Output of a DFT surrogate (not simulated directly).

- Cs2 Sb3 Sn2 V3 [R-3m], (10-17)-oriented surface: ML-RPBE CO adsorption energy (RPBE) -0.81 eV
- Ag2 Co13 Nb12 S40 [P63/mmc], (0001)-oriented surface: ML-RPBE OH adsorption energy (RPBE) 0.80 eV
- S2 Si1 [P-3m1], (0001)-oriented surface: an ML model of the study of adsorption in HSE06+D4 (starting from r2SCAN's structures) ΔE_ads of F (HSE06-D4) 1.80 eV
- As1 Ru1 Ta1 [F-43m], (210)-oriented surface: ML-RPBE O adsorption energy (RPBE) -1.61 eV